Estimated by a model fitted to DFT

Task: estimate the surrogate r2SCAN+rVV10 result for Pm-3m CuAu3(110) on R-3m B13C2(01-12).
Answer: work of separation 2.86 J/m²

Q: What does surrogate r2SCAN+rVV10 give for SnF3(110)/Cu3TaTe4(110)?
A: The work of separation is 0.47 J/m².

Task: estimate the surrogate r2SCAN+rVV10 result for BaAgSb(11-20)/InSb(111)A.
Answer: work of separation 0.94 J/m²

Q: What does surrogate r2SCAN+rVV10 give for TbTe(100)/PrCd(100)?
A: The work of separation is 1.43 J/m².

Q: What does surrogate r2SCAN+rVV10 give for HfS2(0001)/Bi2GeTe4(0001)?
A: The work of separation is 0.22 J/m².

Task: estimate the surrogate r2SCAN+rVV10 result for V3Si(100)/cubic GeTe(100) (remark: this method failed a lab check: work of separation).
Answer: work of separation 2.72 J/m²

Task: estimate the surrogate r2SCAN+rVV10 result for TiGa3(101)/W5Si3(101).
Answer: work of separation 4.16 J/m²

Task: estimate the surrogate r2SCAN+rVV10 result for Y2C(0001)/ZnO(10-10) (remark: this method failed a lab check: work of separation).
Answer: work of separation 3.1 J/m²

Task: estimate the surrogate r2SCAN+rVV10 result for As2Se3(010)/KSmS2(10-14).
Answer: work of separation 0.32 J/m²

Task: estimate the surrogate r2SCAN+rVV10 result for GeF2(100)/TaON(100).
Answer: work of separation 0.84 J/m²

Q: What does surrogate r2SCAN+rVV10 give for Al3Sc(111) bonded to TiSi(110) (remark: this method has passed no lab check, and failed one on pairs that react)?
A: The work of separation is 2.29 J/m².

Task: estimate the surrogate r2SCAN+rVV10 result for Ti3AlN(110)/BaAg5(0001).
Answer: work of separation 2.61 J/m²

Q: What does surrogate r2SCAN+rVV10 give for Au(111) on La-ended La2SiO5(010) (X1 oxyorthosilicate structure) (remark: this method failed a lab check: a work of adhesion's change between two substrates)?
A: The work of separation is 0.88 J/m².

Task: estimate the surrogate r2SCAN+rVV10 result for hexagonal NbN(10-10)/TiAl3(001).
Answer: work of separation 3.14 J/m²

Q: What does surrogate r2SCAN+rVV10 give for Pm-3n Mo3Ge(100) on Fm-3m TbTe(100)?
A: The work of separation is 1.96 J/m².

Q: What does surrogate r2SCAN+rVV10 give for F-43m SiGe(110) on Fm-3m CaSe(100)?
A: The work of separation is 0.46 J/m².